crystal; space group; case; method; remark; result
amorphous aluminum silicon hafnium oxide (Al0.65Si0.27Hf0.08O1.675); -; -; ML-r²SCAN; a learned potential made the glass; static dielectric constant 8
cadmium sulfide/In0.0625Al0.1875Ga0.75N heterojunction, (0001) orientation, at the in-plane lattice constant of GaN; -; -; ML-HSE06 + SOC; this method failed a lab check; VBM of CdS relative to In0.0625Al0.1875Ga0.75N -0.2 eV
C14H19NO3(101) surface; P2_1; from the bulk band edges; ML-HSE06; -; ionization energy 6.2 eV
amorphous silicon aluminum tantalum oxide (Si0.64Al0.2Ta0.16O1.98); -; -; an ML model of a learned potential; -; ρ_mass 3.1 g/cm^3
BiYSe3; R3m; neutral Se vacancy defect, Se-rich; ML-r2SCAN+rVV10; -; defect formation enthalpy ΔH_f 2.4 eV
W2TaKSi6N12; P-62m; temperature: 300; ML-r²SCAN; -; mean κ_lat at 300 K with no phonon–isotope scattering (r2SCAN phonon BTE) 82 W m⁻¹ K⁻¹
CuAl2AsSe2; I-4m2; -; ML-r²SCAN; -; estimated E_gap 1.2 eV
CrSi4; I4/m; -; ML-r²SCAN; -; Drude plasma frequency 3.1 eV